Neural-network predictions (not simulated directly)

We ran ML-r²SCAN+rVV10 on Zn₄GeAs₂S₃ [Pmc2₁, #26] (temperature: 300) and found that its isotopically pure average lattice thermal conductivity at 300 K (r2SCAN, BTE) is 17.0 W/m-K.

When Zn₃Ge₂O₇ [C222₁, #20] (temperature: 300) is calculated with ML-r2SCAN, the isotopically pure average lattice thermal conductivity at 300 K (r2SCAN, BTE) is 10.0 W/m-K.

When ordered GaSe₀.₇₅S₀.₂₅ [P3m1, #156] (temperature: 300 K) is calculated with ML-r²SCAN+rVV10, the lattice contribution to thermal conductivity in the isotopically pure limit is 18.0 W/m-K.

When Mn2ScInO6 [R3] (at 300 K) is calculated with ML-r²SCAN+U, the lattice contribution to thermal conductivity in the isotopically pure limit is 8.1 W/m-K.